Estimated by a model fitted to DFT

fcc Pt (100) on cubic LaS (100)
functional: ML-estimated r2SCAN+rVV10
work of separation (WoS): 3.27 J/m2

P42/ncm AuBr(001) on P42/mnm MnO2(100)
functional: ML-estimated r2SCAN+rVV10
work of separation (WoS): 0.32 J/m2

rhombohedral Ba3W2O9 (01-12) on orthorhombic NiFe2O4 (100) [spinel (110)]
functional: ML-estimated r2SCAN+rVV10
work of separation (WoS): 0.73 J/m2

Fm-3m ThN(100) on Cmcm Pd3S(001)
functional: ML-estimated r2SCAN+rVV10
work of separation (WoS): 3.22 J/m2

P63/mmc Cr2AlC(0001) on Pmc21 InGaN2(010) [wurtzite (10-10)]
functional: ML-estimated r2SCAN+rVV10
remark: this method failed a lab check: work of separation
work of separation (WoS): 3.15 J/m2

orthorhombic Ti9Se2 (010) on cubic Ir (111)
functional: ML-estimated r2SCAN+rVV10
work of separation (WoS): 3.95 J/m2

L21 Co2FeAl (100) on hexagonal Hf3Al3C5 (0001)
functional: ML-estimated r2SCAN+rVV10
work of separation (WoS): 3.95 J/m2

orthorhombic PbBi2S4 (001) on orthorhombic Sr2Nb2O7 (010)
functional: ML-estimated r2SCAN+rVV10
work of separation (WoS): 0.33 J/m2